# Surrogate-model predictions for possibly hypothetical materials (not first-principles results)

Compound  Symmetry  Method  Vibrational free energy at 298 K [meV/atom]
cesium copper silver arsenide Cs₄CuAgAs₂  C2/m, monoclinic  ML-r2SCAN+rVV10  -82